Estimated by a model fitted to DFT

InGaZnO₄ [P2/m], Be_Zn–Ga_O center, atomically ordered alloy by surrogate HSE06 (remark: shallow levels aren't counted) -> transition level above valence band (+1/0) 2.54 eV
orthorhombic Si₂N₂O [Cmc2₁], diffusion of interstitial Zr, q=0 by surrogate r2SCAN -> migration barrier 0.98 eV
zinc-blende ZnS [F-43m], Cl on S's site next to Ti on Zn's site by ML-estimated HSE06 -> binding energy (positive if they attract) (Fermi level at the conduction band's bottom) 0.94 eV
monoclinic ZrO2 [P21/c], P on Zr's site next to interstitial Cr by ML-HSE06 (remark: shallow levels aren't counted) -> transition level above valence band (+3/+2) 2.65 eV
sapphire (Al₂O₃), Hf_Al–K_Al center by estimated HSE06 (remark: shallow levels aren't counted) -> transition level above valence band (0/-1) 1.55 eV
HfZrO₄ [Pc], F_O–Fe_Zr center, atomically ordered alloy by estimated HSE06 -> binding energy (positive if they attract) (F_O(+1) + Fe_Zr(-2) → F_O–Fe_Zr(-1)) 0.64 eV
wurtzite AlN [P6₃mc], Si_Al–Sr_Al center by ML-predicted HSE06 (remark: shallow levels aren't counted) -> transition level above valence band (+1/0) 0.87 eV
C [Fd-3m], Ge on C's site next to interstitial Mn by estimated HSE06 (remark: shallow levels aren't counted) -> transition level below conduction band (0/-1) 0.44 eV